Machine-learning estimates, not calculations

Within surrogate r²SCAN+rVV10, Fd-3m LuRh2(110) on P63/mcm Ti5Si3(10-11) is found to have a work of separation W_sep of 4.62 J/m2.
cubic YPt3(100) on cubic Co2FeAl(100) was studied in surrogate r²SCAN+rVV10, where its work of separation W_sep equals 5.44 J/m2.
Within surrogate r²SCAN+rVV10, rhombohedral Bi2Te2Se(0001) on orthorhombic Ag2O3(110) is found to have a work of separation W_sep of 1.14 J/m2.
Within surrogate r²SCAN+rVV10, R-3m RbSmSe2(10-11) on P-3m1 SrMg2Bi2(0001) is found to have a work of separation W_sep of 0.49 J/m2.
Within surrogate r²SCAN+rVV10, tetragonal Co2B(101) on tetragonal YSi2(101) is found to have a work of separation W_sep of 4.1 J/m2.
orthorhombic Ni2Si(001) on tetragonal Ti3Ge(110) was studied in surrogate r²SCAN+rVV10, where its work of separation W_sep equals 3.86 J/m2.
Within surrogate r²SCAN+rVV10, hexagonal MoP(10-10) on cubic Sr3SnO(100) is found to have a work of separation W_sep of 2.11 J/m2.
cubic YRh2(100) on rhombohedral Sb2Te3(0001) was studied in surrogate r²SCAN+rVV10 (remark: this method failed a lab check: work of separation), where its work of separation W_sep equals 2.27 J/m2.